These calculated values have been blurred a little, so none is exact

[approximate HSE06] wurtzite ZnO, Mg on Zn's site next to a vacancy of Zn: +1/0 level, VBM-referenced = 0.28 eV
[approximate HSE06] beta-Ga2O3 (space group C2/m), N on O's site next to Zn on Ga's site (remark: N_O–Zn_Ga(+6) is lower with its parts further apart; N_O–Zn_Ga(+6) may not be converged; the host may rearrange around N_O–Zn_Ga(+4)): +6/+4 charge-state transition energy above the VBM = 0.49 eV
[approximate HSE06] wurtzite GaN, B_Ga-V_Ga complex (remark: B_Ga–v_Ga can rearrange into a lower defect): thermodynamic charge transition level (+1/0) from the valence band = 0.74 eV
[approximate HSE06] hexagonal La2O3, nearest-neighbor pair of an O vacancy and the La vacancy (remark: v_La–v_O(-5) may not be converged): -3/-5 charge-state transition energy above the VBM = 5.06 eV
[approximate HSE06] polar orthorhombic HfO2, Al_Hf-Al_Hf complex (remark: the host may rearrange around Al_Hf–Al_Hf(0)): thermodynamic 0/-2 level above the valence band = 1.47 eV
[approximate HSE06] wurtzite AlN, Y substituting for Al and Zr substituting for Al side by side: 0/-1 level, VBM-referenced = 4.68 eV
[approximate HSE06] β-Si3N4, B_Si-O_i pair (remark: B_Si–O_i(0) can rearrange into a lower defect; B_Si–O_i can rearrange into a lower defect): 0/-1 charge-state transition energy above the VBM = 1.08 eV
[approximate HSE06] rhombohedral LaAlO3, N_O-H_i pair: 0/-2 level relative to the VBM = 5.23 eV